Machine-learning estimates, not calculations

Crystal	Theory	Remark	Work of separation [J/m²]
NbRu(101) on a SrPd2(100) substrate	ML-estimated r2SCAN+rVV10	-	2.91
Im-3m Ta(100) on F-43m ScPdSb(100)	ML-estimated r2SCAN+rVV10	this method failed a lab check: work of separation	2.69
Nb2C(201) on a Ho(0001) substrate	ML-estimated r2SCAN+rVV10	-	3.68
P63/mmc Cd(0001) on Pnma CaTiO3(010)	ML-estimated r2SCAN+rVV10	this method failed a lab check: work of separation	0.59